ML estimates for known or invented materials.

With ML-r2SCAN+rVV10, we obtain for a (0 1 2)-oriented SbF3 surface (Pnma) a surface energy σ of 0.3 J/m².

With an ML model of the study of a defect (r2SCAN+rVV10, against HSE06's band edges), we obtain for the H_i defect in ScAlTe3 (Cmc2_1) (remark: further charges may be stable) a defect formation energy at mid-gap under the most favorable growth conditions of 1.5 eV.

With ML-r²SCAN, we obtain for Ni2Zn2H (Cmce) a shear elastic modulus of 52 GPa.

With ML-r2SCAN with hybrid band edges, we obtain for an a-Lu2Zr2O7/GaAs gate stack (remark: a learned potential made the glass; this method failed a lab check) a ΔE_c (Lu2Zr2O7 relative to GaAs) of 1.9 eV.